Estimated by a model fitted to DFT

formula; space group; system; theory; remark; charge-state transition level (-3/-1) referenced to the VBM [eV]
monoclinic HfO2; P21/c; Al on Hf's site next to Sr on Hf's site; surrogate DFT-HSE06; shallow levels aren't counted; 1.98